Neural-network predictions for possibly hypothetical materials

ML-DFT-HSE06 run on C₁₂H₈Hg₂Cl₄N₆ (No. 2), (11-1) slab, from the bulk band edges finished: ionisation energy = 7.44 eV
ML-DFT-HSE06 run on ordered Mg₀.₂₅Zn₀.₇₅Se (No. 115), (114) slab, from the bulk band edges finished: ionisation energy = 6.40 eV
ML-DFT-HSE06 run on HfSn3O8 (P2/m), (001) surface, from the bulk band edges finished: ionisation energy = 8.59 eV
ML-DFT-HSE06 run on Sc₃HfLiSe₂S₅ (No. 160), (0001) slab, from the bulk band edges finished: ionisation energy = 5.46 eV
ML-DFT-HSE06 run on V₂Y₅O₁₂ (No. 5), (11-1) slab, from the bulk band edges finished: ionisation energy = 6.08 eV
ML-DFT-HSE06 run on Y2ThSiON4 (Cmc21), (010) surface, from the bulk band edges finished: ionisation energy = 5.15 eV
ML-r²SCAN+rVV10 run on TeSe₂ (No. 166), (10-17) slab, from the bulk band edges finished: ionisation energy = 5.28 eV
ML-DFT-HSE06 run on Y(ClH₂BaO₃)₃·H₂O (No. 2), (100) slab, from the bulk band edges finished: ionisation energy = 7.06 eV
ML-DFT-HSE06 run on MgV2O6 (P-3), (0001) surface, from the bulk band edges finished: ionisation energy = 9.91 eV
ML-r²SCAN+rVV10 run on Ca2SnSe3 (Immm), (001) surface, from the bulk band edges finished: ionisation energy = 4.35 eV
ML-DFT-r2SCAN run on NiNa₂Ba₂O₂Te₂ (No. 139), (112) slab, from the bulk band edges finished: ionisation energy = 3.61 eV
ML-r²SCAN+rVV10 run on ordered Ca₃SbAs₀.₄P₀.₆ (No. 10), (001) slab, from the bulk band edges finished: ionisation energy = 2.97 eV
ML-r²SCAN+rVV10 run on RhMgF₆ (No. 148), (11-20) slab, from the bulk band edges finished: ionisation energy = 8.64 eV
ML-r²SCAN+U run on NiSrAs₂O₇ (No. 2), (010) slab, from the bulk band edges finished: ionisation energy = 7.28 eV
ML-DFT-HSE06 run on Sm₃O₃N (No. 62), (110) slab, from the bulk band edges (remark: 4f levels left out) finished: ionisation energy = 4.21 eV
ML-r²SCAN+rVV10 run on Sr₂SiSe₄ (No. 62), (112) slab, from the bulk band edges finished: ionisation energy = 5.81 eV